Estimated by a model fitted to DFT

At the ML-predicted r2SCAN+rVV10 level, P6/mmm ZrB2(10-11) on R-3m RbDyS2(10-14) (remark: this method failed a lab check: work of separation) shows a work of separation of 1.36 J/m^2.
According to ML-predicted r2SCAN+rVV10, the orthorhombic Nb2B3 (010)/cubic CoSi2 (111) interface has a work of separation of 4.13 J/m^2.